Estimated by a model fitted to DFT

B2 ThTe(110) deposited on orthorhombic LaAsTe(001) by ML-predicted r²SCAN+rVV10 (remark: this method failed a lab check: work of separation) => work of separation W<sub>sep</sub> 1.1 J m⁻²
Fm-3m Ca(110) on Pm-3m RuAl(100) by ML-predicted r²SCAN+rVV10 => work of separation W<sub>sep</sub> 3.1 J m⁻²
monoclinic Sr<sub>2</sub>Ru<sub>3</sub>O<sub>10</sub>(10-1) deposited on cubic V<sub>3</sub>Sb(100) by ML-predicted r²SCAN+rVV10 => work of separation W<sub>sep</sub> 5 J m⁻²
body-centered cubic Nb(110) deposited on CsCl-type HoRh(110) by ML-predicted r²SCAN+rVV10 => work of separation W<sub>sep</sub> 3.7 J m⁻²
orthorhombic ScGe(010) deposited on cubic YH<sub>2</sub>(110) by ML-predicted r²SCAN+rVV10 => work of separation W<sub>sep</sub> 1.8 J m⁻²
Pnnm CuSe2(010) on Pbcm CaNb2O4(010) by ML-predicted r²SCAN+rVV10 (remark: this method failed a lab check: work of separation) => work of separation W<sub>sep</sub> 1.4 J m⁻²
zircon-type HfSiO<sub>4</sub>(100) deposited on rhombohedral GeTe(11-20) by ML-predicted r²SCAN+rVV10 => work of separation W<sub>sep</sub> 0.7 J m⁻²
CsCl-type ErMg(111) deposited on cubic Na<sub>2</sub>S(111) by ML-predicted r²SCAN+rVV10 (remark: this method failed a lab check: work of separation) => work of separation W<sub>sep</sub> 0.7 J m⁻²
body-centered cubic W(110) deposited on trigonal La<sub>2</sub>O<sub>3</sub>(01-11) by ML-predicted r²SCAN+rVV10 (remark: this method failed a lab check: work of separation) => work of separation W<sub>sep</sub> 1.5 J m⁻²
F-43m GaP(110) on P-1 CaGe2O5(010) by ML-predicted r²SCAN+rVV10 => work of separation W<sub>sep</sub> 0.6 J m⁻²
β-Ta<sub>2</sub>N(11-2-1) deposited on trigonal SiO<sub>2</sub>(01-11) by ML-predicted r²SCAN+rVV10 (remark: this method failed a lab check: work of separation) => work of separation W<sub>sep</sub> 1.9 J m⁻²
Pm-3m ZrRh3(111) on Pm-3m ScAl3(100) by ML-predicted r²SCAN+rVV10 => work of separation W<sub>sep</sub> 4.4 J m⁻²
Cmce CoGe2(201) on Pm-3n V3Ge(110) by ML-predicted r²SCAN+rVV10 => work of separation W<sub>sep</sub> 4.4 J m⁻²
tetragonal Nb<sub>21</sub>S<sub>8</sub>(100) deposited on orthorhombic PtSi(011) by ML-predicted r²SCAN+rVV10 => work of separation W<sub>sep</sub> 3 J m⁻²
hexagonal AlN(0001)B deposited on rhombohedral Ba<sub>3</sub>Nb<sub>2</sub>O<sub>8</sub>(0001) by ML-predicted r²SCAN+rVV10 => work of separation W<sub>sep</sub> 2.1 J m⁻²
cubic MgAu(100) deposited on orthorhombic TiSi(210) by ML-predicted r²SCAN+rVV10 => work of separation W<sub>sep</sub> 2.1 J m⁻²